Estimates, from a fitted model

# ML-estimated energy of formation [eV per atom]; ML-estimated rigidity modulus [GPa]; ML-estimated heat conductivity [W/(m K)]
Rb4O3: -1.21 10.0 1.15
Ti$_{3.5}$Ge$_{0.5}$: -0.27 59 8.2
Al$_3$Ru (#136): -0.52 76 7.2
Al$_3$Dy: -0.45 55 47.6
Ti3AlS4Cl13: -1.48 6.6 1.13
Cs$_2$Ba$_4$AlN$_2$F$_7$: -2.95 20.8 0.75
HFeF$_2$: -1.85 22.2 2.54
DyP12: -0.32 30.4 3.47
K3BN2: -0.59 12.5 2.46
Ba$_4$SmGa$_3$O$_{10}$: -2.89 43.5 1.54
CuNa$_8$SO$_8$: -1.80 24.3 2.27
TaI$_5$: -0.47 7.1 0.69
Rb2LaCl5: -2.53 9.6 0.86
NbSb12: -0.07 26.6 7.5
PdC$_4$S$_2$Br$_2$: 0.15 6.7 2.38
K$_2$CS$_3$: -0.84 6.8 1.31